Compound & Space group & Case & Theory & Remark & Result \\
\hline
Rb2CdBr4 & I4/mmm & interstitial Br & ML-DD-RSH-CAM & further charges may be stable & transition level above valence band (0/-1) 2.38 eV \\
Yb$_3$Ge$_5$ deposited on Ga$_2$AsSb(001) & - & - & ML-DFT-r2SCAN & - & interface energy 0.24 J/m² \\
Bi$_2$S$_{11}$Te$_4$ & No. 14 & - & ML-DFT-HSE06 & - & electronic permittivity 8.8 \\
Ga$_{15}$RuSi$_8$Te$_8$ & No. 5 & - & ML-r2SCAN+rVV10 & - & estimated band gap 0.00 eV \\
At$_2$HLa & No. 1 & - & ML-DFT-r2SCAN & without LO-TO splitting & top optical phonon 893 cm⁻¹ \\
Ge & No. 194 & substitutional Li atom & ML-DFT-HSE06 & further charges may be stable & transition level above valence band (0/-1) 0.00 eV \\
(11-20)-oriented BeGeMn surface & No. 164 & - & ML-DFT-r2SCAN & - & work function 4.62 eV \\
amorphous Ge24Sb18S27Te31 & - & - & ML-r2SCAN with HSE06's shift & a learned potential made the glass; this method failed a lab check & estimated Tauc gap 0.84 eV \\
W(111)/1L-Bi$_2$Se$_3$ & - & - & ML-r2SCAN+rVV10 with HSE06 band edges & this method failed a lab check & electron barrier -0.51 eV \\
MgCl$_2$(0001) [P-3m1]/InSe(0001) [R3m] & - & - & ML-r2SCAN+rVV10 & this method failed a lab check & work of separation 0.17 J/m² \\
Fddd TiSi2(111) on P6/mmm AlB2(10-11), fit 3 & - & - & ML-r2SCAN+rVV10 & this method failed a lab check & work of separation 2.01 J/m² \\
Si0.5625Ge0.40625Sn0.03125/AlSb on Si0.84375Ge0.15625(001) & - & - & ML-HSE06+SOC & this method failed a lab check & electron barrier from the first layer into the second -0.09 eV \\